| crystal | space group | case | functional | remark | result |
|---|---|---|---|---|---|
| MgGa2SnN4 | P-421c | - | ML-DFT (r2SCAN) | - | mean linear thermal expansion at 300 K 4.0 ppm/K |
| Cd1 Hg2 S4 Zn1 | I-42m, tetragonal | La at the Hg position | ML-hybrid DFT (HSE06) | further charges may be stable | transition level above valence band (+1/0) 1.37 eV |
| In0.5Al0.3125Ga0.1875As/GaAs heterostructure on GaAs(001) | - | - | ML-HSE06 + spin-orbit coupling | this method failed a lab check | hole barrier from the first layer into the second 0.00 eV |
| Cs3 K3 Mn1 Se4 | P-4m2, tetragonal | at 300 K | ML-r²SCAN+rVV10 | - | isotopically pure lattice thermal conductivity 0.78 W/(m K) |
| O8 Pd1 Zn6 | Fm-3m, cubic | Zn diffusing interstitially, ion charge: 2, path: the easiest | ML-HSE06 on a learned potential's paths | - | migration barrier 1.02 eV |
| ZrTaS4 | C2/m | - | ML-r²SCAN+rVV10 | - | estimated band gap 0.00 eV |
| Cs6 Mo2 O12 W1 | P-1, triclinic | - | ML-r²SCAN+rVV10 | - | shear modulus 8.9 GPa |
| amorphous Al0.8Nd0.2O0.91N0.39/4H-SiC interface | - | - | ML-r²SCAN with hybrid band edges | a learned potential made the glass; this method failed a lab check; 4f levels left out | electron barrier 0.58 eV |
| Be2 O4 Ti1 | C2/c, monoclinic | Cl at the O position | ML-hybrid DFT (HSE06) | further charges may be stable | transition level above valence band (+1/0) 3.69 eV |
| Co1 Mo2 Pt1 | Pmmm, orthorhombic | - | ML-DFT (r2SCAN) | - | bulk modulus 259 GPa |
| In2 Ir1 N4 Zn1 | I-42m, tetragonal | - | ML-r²SCAN, without spin-orbit coupling, over all directions | - | mean electron effective mass 0.56 m_e |
| Mg1 P8 Te1 | P2_1/m, monoclinic | - | ML-r²SCAN+rVV10 | - | mean electron effective mass 0.52 m_e |
| PdPb2/Si(111) Schottky junction | - | - | ML-r²SCAN with HSE06 band edges | this method failed a lab check | electron barrier 0.68 eV |
| Ba1 Ca1 Mg1 Te3 | Pnma, orthorhombic | - | ML-vdW-DF-cx | - | estimated band gap 1.51 eV |
| Bi1 N1 Nd4 O1 Sn1(010) | Pmn2_1, orthorhombic | - | an ML model of the study of adsorption in HSE06 (starting from r²SCAN's structures) | - | adsorption energy of C by HSE06 3.32 eV |
| Fm-3m SnTe(110)/P6_3/mmc Na3P(0001) heterojunction, lattice match 2 | - | - | ML-r²SCAN+rVV10 with HSE06 band edges | - | valence offset (film less substrate) 0.67 eV |
| In2GeS4 | R-3m | - | ML-r²SCAN+rVV10 | - | hole mass 0.90 m_e |
| Hf2(NbO4)2(SO4) | Cc | - | ML-DFT (r2SCAN) | - | hole mass 6.1 m_e |
| InxAl1−xP (x = 0.5)/GaAs1−xSbx (x = 0.5625) heterostructure on Al0.875Ga0.125As(001) | - | - | ML-HSE06 + spin-orbit coupling | this method failed a lab check | electron barrier from the first layer into the second 0.07 eV |
| KNaLaNbO5 | P4/nmm | Zr on La's site | ML-hybrid DFT (HSE06) | further charges may be stable | transition level above valence band (+1/0) 4.48 eV |
| Pd8Al2Te | P4/mmm | (001) surface | ML-DFT (r2SCAN) | - | work function 4.92 eV |
| amorphous Zr31Hf28Al25Mg16 oxynitride with 10% N | - | - | ML-r²SCAN+rVV10 | a learned potential made the glass | Young's modulus 145 GPa |
| Cr1 Ir4 Sc1 | F-43m, cubic | - | ML-DFT (r2SCAN) | - | plasma frequency 3.46 eV |
| Ag1 Nb2 O6(001) | Pbcn, orthorhombic | from the bulk band edges | ML-DFT (r2SCAN) | - | ionization energy 7.16 eV |